# Predictions of a model fitted to DFT

Sn5CuGa2 (I4/mmm); ML-DFT (r2SCAN); ρ0 × λ: 8.6 ×10⁻¹⁶ Ω m²
Ca3Sb2S7 (Cc, monoclinic); ML-r2SCAN+rVV10; minimum lattice thermal conductivity: 0.585 W/(m K)
Fe-Os-Pd compound Fe3Os8Pd (Cmcm, orthorhombic); ML-DFT (r2SCAN) (remark: probably metallic, and in good metals electrons carry most of the heat); minimum lattice thermal conductivity: 1.12 W/(m K)
La2Sc7 (Pm); ML-DFT (r2SCAN); second-order elastic constant C33: 81 GPa
InPbCl4 (I4cm); ML-r2SCAN + SOC; conduction-band spin-splitting coefficient α: 0.4779 eV Å
Ca-Ir compound Ca3Ir2 (R-3c, rhombohedral); ML-DFT (r2SCAN); unscreened Drude plasma frequency ħω_p: 2.35 eV
LaSiC (Cmcm, orthorhombic); ML-DFT (r2SCAN); imaginary part of the interband dielectric function at 1.25 eV: 10.7
zirconium vanadium antimonide Zr3VSb (C2/m, monoclinic); ML-DFT (r2SCAN); imaginary part of the interband dielectric function at 1.25 eV: 31.9
tin manganese indium iodide SnMnIn2I6 (R3, rhombohedral); ML-r2SCAN+U+rVV10; largest sphere-integrated spin magnetisation: 4.63 μ_B
MnCa2GeO6 (P2_1/c, monoclinic); ML-r2SCAN+U; phonon contribution to the Helmholtz free energy (T = 600 K): -32 meV per atom
MgCl2 (Pnnm); ML-r2SCAN+rVV10; second-order elastic constant C12: 24 GPa
CsLaSeO3Cl2 (P2_1/c, monoclinic); ML-r2SCAN and r2SCAN+rVV10; electronic zero-frequency reflectivity R(0): 0.0657
manganese palladium oxide MnPdO4 (I4_1md, tetragonal); ML-DFT (r2SCAN); cohesive energy of the solid: 4.36 eV per atom
Gd2TeO2 (P-3m1, trigonal); ML-r2SCAN+rVV10 shifted to the HSE06 gap; 589 nm refractive index: 2.68
Y-Ag-In-Al compound YAgIn2Al (I-4m2, tetragonal); ML-DFT (r2SCAN); θD: 275 K
Ni-Ag-Zn compound NiAgZn6 (P4/mmm, tetragonal); ML-DFT (r2SCAN); spectral extent of optical hyperbolicity: 0.000 eV